According to ML-r²SCAN, Cs6F35INbTa5 in P1 has an electronic permittivity by r2SCAN of 2.2. At the ML-HSE level, Ba8O14PtSi2 in C2 shows an electronic permittivity of 3.5. According to ML-HSE, O5WZr in C2/c has an electronic permittivity of 3.6. At the ML-r²SCAN level, Mg2N3Sb in Cc shows an electronic permittivity by r2SCAN of 5.2. According to ML-HSE, SrCl2 in C2/m has an electronic permittivity of 2.6. At the ML-HSE level, Br6GeRb2 in Fm-3m shows an electronic permittivity of 3.4. At the ML-HSE level, Ba4O10Th3 in I4/mmm shows an electronic permittivity of 3.7. At the ML-r²SCAN level, Y24Al7WO48 in P1 shows an electronic permittivity of 3.8. At the ML-r²SCAN level, AsCuKO4 in I-4 shows an electronic permittivity by r2SCAN of 3.2. According to ML-HSE, BaCaSi in Pnma has an electronic permittivity of 13. At the ML-HSE level, BaBr2F2Mn in P4_2/m shows an electronic permittivity of 3.0. At the ML-HSE level, Se3Sr in P-42_1m shows an electronic permittivity of 7.3. At the ML-HSE level, Na3CrBr6 in P-31c shows an electronic permittivity of 3.1. According to ML-HSE06, on the structure from r2SCAN, AlInNP in Pm-3n has an electronic permittivity in HSE06 of 6.6. According to ML-HSE, Li3Mo2O18Pr3Ti3 in Pm has an electronic permittivity of 4.5. At the ML-r²SCAN level, LaS4Sb in I4_1/acd shows an electronic permittivity of 6.2. At the ML-r²SCAN level, BCd2InO5 in Pbam shows an electronic permittivity by r2SCAN of 4.0. According to ML-r2SCAN and r2SCAN+rVV10, PrNdCl3F3 in Pnc2 has an electronic permittivity of 3.3. According to ML-r²SCAN, Al3LaSe7Sr in Cmm2 has an electronic permittivity of 5.6. At the ML-r2SCAN and r2SCAN+rVV10 level, Ca(PF6)2 in P-4m2 shows an electronic permittivity of 1.9. At the ML-r2SCANh level, ordered AgCd0.5Zn0.5F4 in P-4m2 shows an electronic permittivity of 2.9. At the ML-r2SCAN+U and HSE06 level, O24Sc7V9 in P1 shows an electronic permittivity of 4.6. At the ML-HSE level, Rb3VO(CO3)(O2)2 in C2/m shows an electronic permittivity of 2.5. According to ML-HSE, SrCo2Ta2O8 in I41cd has an electronic permittivity of 4.2. According to ML-r²SCAN, MgMo6O12 in R-3 has an electronic permittivity by r2SCAN of 7.1. According to ML-HSE, NbSi3B2O11 in P3 has an electronic permittivity of 2.7. According to ML-r²SCAN, KOTl in C2/m has an electronic permittivity by r2SCAN of 4.7. At the ML-HSE level, silver titanate in P6_3/mcm shows an electronic permittivity of 5.9. According to ML-r²SCAN, Al2Ca5Hf3O14 in C2/c has an electronic permittivity of 3.7. At the ML-r²SCAN level, AlCaO6SrTa in P2_13 shows an electronic permittivity of 3.9. At the ML-r2SCAN and r2SCAN+rVV10 level, ordered Mg0.25Hg0.75Te in Pmn2_1 shows an electronic permittivity of 10. At the ML-HSEsol level, HgNa2S4Sn in I-4 shows an electronic permittivity of 4.5.